Learned estimates of DFT results for real and hypothetical materials (not simulated directly).

ML-DFT-r2SCAN gives Na$_2$MgGeS$_4$ (space group Cm) an elastic shear modulus of 12.5 GPa.
ML-r2SCAN with HSE06's shift gives amorphous Si61Al39 oxynitride with 27% N (remark: a learned potential made the glass; this method failed a lab check) an estimated E$_{Tauc}$ of 5.58 eV.
ML-r2SCAN and r2SCAN+rVV10 gives GeBr2 (space group P-3m1) an ε$_{inf}$ of 5.66.
ML-r2SCAN+rVV10 gives single-layer MoSe$_2$ on a Fe (110) electrode an ideal work of separation (unrelaxed) of 1.38 J/m^2.
ML-r2SCAN+rVV10 gives a-Al–Ta–Hf–O (14.7 at.% Al, 9.9 at.% Ta, 9.6 at.% Hf and 65.9 at.% O) (remark: a learned potential made the glass) an energy of formation of -3.30 eV/atom.
ML-DFT-r2SCAN gives RbBLa$_4$O$_8$ (space group Cmcm) an elastic shear modulus of 41.0 GPa.
ML-r2SCAN+rVV10 with HSE06 band edges predicts that Ru(0001) on ZnAl2O4(001) (spinel structure) has an n-type SBH of 2.68 eV.
ML-DFT-r2SCAN predicts that Er4Tl8Ga3O6 (space group Cmcm) has an electrical resistivity at 300 K of 40.1 micro-ohm cm.
ML-r2SCAN+U gives a BaMo$_2$(PO$_4$)$_3$(11$\bar{1}$) slab (space group Cc) a surface energy per unit area of 0.88 J/m^2.
ML-r2SCAN+rVV10 with HSE06 band edges gives Na$_2$S (111) on top of BeS (110) a VBO (Na$_2$S − BeS) of 2.13 eV.
ML-DFT-r2SCAN predicts that amorphous SiO2/HfO2 with an oxide layer of 75% Pa and 25% Li (remark: a learned potential made the glass; this method failed a lab check; the HfO2 is largely crystalline) has a V$_t$ shift of -0.410 V.
ML-DFT-r2SCAN gives a neutral missing F atom in LaBr$_2$F (space group P6$_3$/mmc) (F-rich) a defect formation energy of 6.84 eV.
ML-DFT-r2SCAN gives a neutral Mg vacancy in Mg(OH)2 (space group P212121) (Mg-rich) a defect formation energy of 9.21 eV.
ML-DFT-r2SCAN gives Mg$_2$Pd$_6$B (space group P$\bar{6}$2m) a formation energy per atom of -0.50 eV/atom.
ML-DFT-r2SCAN predicts that amorphous Si57Sr31Ti12 oxynitride with 39% N (remark: a learned potential made the glass) has an estimated energy gap including band tails of 2.33 eV.
ML-r2SCAN+rVV10 predicts that single-layer SnSe$_2$ on a RuAl (110) electrode has an ideal work of separation (unrelaxed) of 4.93 J/m^2.